Estimated by a model fitted to DFT

alumina (C2/m), phosphorus hopping between interstitial positions, θ-phase, +3 charge state by ML-estimated DFT-r2SCAN → migration barrier 1.91 eV
zinc telluride (F-43m), hafnium hopping between interstitial positions, zinc-blende, +4 charge state by estimated DFT-r2SCAN → migration barrier 1.58 eV
hafnium oxide (Pca2_1), indium hopping between interstitial positions, polar orthorhombic, +3 charge state by ML-DFT-HSE06 → migration barrier 2.13 eV
gallium phosphide (F-43m), lanthanum hopping between interstitial positions, zinc-blende, +3 charge state by ML-predicted DFT-r2SCAN → migration barrier 1.49 eV
silicon (Fd-3m), migration of the Be_Si–V_Si pair, diamond-cubic, neutral by ML-predicted DFT-r2SCAN → migration barrier 1.77 eV
zirconia (P4_2/nmc), germanium hopping between interstitial positions, tetragonal, neutral by ML-predicted DFT-HSE06 → migration barrier 1.49 eV
aluminum nitride (P6_3mc), iron hopping between interstitial positions, wurtzite, +1 charge state by ML-predicted DFT-r2SCAN → migration barrier 1.22 eV
germanium dioxide (P4_2/mnm), sulfur hopping between interstitial positions, rutile, neutral by surrogate DFT-r2SCAN → migration barrier 0.88 eV